Surrogate-model predictions

- monoclinic HfO2, Al_Hf-Na_i complex: surrogate HSE06 pair binding energy at total charge 0 1.06 eV
- 3C-carborundum [F-43m], vanadium interstitial migration, q = +1: surrogate r²SCAN migration barrier 2.84 eV